Approximate values from a learned model

| compound | symmetry | case | functional | remark | result |
|---|---|---|---|---|---|
| Tm2Si2O7 | Fd-3m | at 300 K | ML-DFT (r2SCAN) | - | k_L (no isotope scattering) 6.5 W/(m·K) |
| C₄H₃₂Ca₃O₂₆P₂ | P1̄, No. 2 | - | ML-r2SCAN+rVV10 | - | G 15.8 GPa |
| a-Zr₀.₉Ga₀.₁O₁.₉₅ on 4H-SiC | - | - | ML-r2SCAN with hybrid band edges | a learned potential made the glass; this method failed a lab check | CBO (Zr₀.₉Ga₀.₁O₁.₉₅ relative to 4H-SiC) 0.37 eV |
| Cu2CdGeSe2S2 | Fmm2 | Li on Cd's site | ML-hybrid DFT (HSE06) | further charges may be stable | acceptor ionization energy (0/−) 0.05 eV |